# Machine-learning estimates for known or invented materials (not first-principles results)

compound & method & remark & work of separation (WoS) [J/m2] \\
\hline
Pt$_{3}$Sn(111) in contact with RhSi(110) (FeSi structure) & ML-r²SCAN+rVV10 & this method failed a lab check & 2.97 \\
Pt(001) in contact with Ti-terminated Ti$_{2}$GaC(0001) (211 MAX structure) & ML-r²SCAN+rVV10 & this method failed a lab check & 6.39 \\
Rh(111) in contact with CaTiO$_{3}$(100) (orthorhombic perovskite structure) & ML-r²SCAN+rVV10 & this method failed a lab check & 1.24 \\
TiAl(101) on Y2SiO5(−111) (X2 oxyorthosilicate structure) & ML-r²SCAN+rVV10 & this method failed a lab check & 1.40 \\
Sn(100) in contact with Si-terminated La$_{2}$SiO$_{5}$(010) (X1 oxyorthosilicate structure) & ML-r²SCAN+rVV10 & this method failed a lab check & 0.54 \\
Cd(0001) in contact with SrO(001) (rock salt structure) & ML-r²SCAN+rVV10 & this method failed a lab check & 0.67 \\
Bi(0001) on WC-ended W2C(110) (ζ-Fe2N structure) & ML-r²SCAN+rVV10 & this method failed a lab check & 1.62 \\
Tl(0001) in contact with MgF$_{2}$(110) (rutile structure) & ML-r²SCAN+rVV10 & this method failed a lab check & 0.36 \\
Cu$_{3}$Au(111) in contact with Hf-terminated SrHfO$_{3}$(010) (orthorhombic perovskite structure) & ML-r²SCAN+rVV10 & this method failed a lab check & 1.14 \\
Ti(0001) on NbB(010) (CrB structure) & ML-r²SCAN+rVV10 & this method failed a lab check & 4.75 \\
Ba(110) in contact with LiGaO$_{2}$(100) (β-NaFeO2 structure) & ML-r²SCAN+rVV10 & this method failed a lab check & 1.98 \\
Pt(111) in contact with Ta-terminated TaB$_{2}$(0001) (aluminium diboride structure) & ML-r²SCAN+rVV10 & this method failed a lab check & 6.12 \\